Surrogate-model predictions

hexagonal YB2(10-11)/fluorite CaF2(110) stack by estimated r2SCAN+rVV10 (remark: this method failed a lab check: work of separation) -> W_sep 1.04 J/m²
tetragonal Mo2B(001)/cubic LiCl(100) stack by estimated r2SCAN+rVV10 (remark: this method failed a lab check: work of separation) -> W_sep 0.55 J/m²
Pm-3n V3Si(111) on Fd-3m Ge(111) by estimated r2SCAN+rVV10 (remark: this method failed a lab check: work of separation) -> W_sep 3.56 J/m²
hexagonal TiB2(10-11)/C15 YNi2(111) stack by estimated r2SCAN+rVV10 -> W_sep 3.5 J/m²
Cu(111)/AlF3(10−10) by estimated r2SCAN+rVV10 (remark: this method failed a lab check: a work of adhesion's change between two substrates) -> W_sep 0.23 J/m²
cubic Li2Se(111)/cubic ZnS(110) stack by estimated r2SCAN+rVV10 -> W_sep 0.46 J/m²
cubic RuAl(100)/brownmillerite Ba2In2O5(100) stack by estimated r2SCAN+rVV10 (remark: this method failed a lab check: work of separation) -> W_sep 3.12 J/m²
fcc Ac(110)/hexagonal Ta3AlC2(0001) stack by estimated r2SCAN+rVV10 -> W_sep 2.54 J/m²
zircon-type HfSiO4(101)/rock-salt NaI(110) stack by estimated r2SCAN+rVV10 -> W_sep 0.99 J/m²
orthorhombic MoP2(010)/fcc Cu(110) stack by estimated r2SCAN+rVV10 -> W_sep 2.19 J/m²
cubic Nb3Pt(111)/monoclinic AlNbO4(001) stack by estimated r2SCAN+rVV10 (remark: this method failed a lab check: work of separation) -> W_sep 1.54 J/m²
Fm-3m Co2MnAl(100) on P63/mmc Hf(10-10) by estimated r2SCAN+rVV10 -> W_sep 4.42 J/m²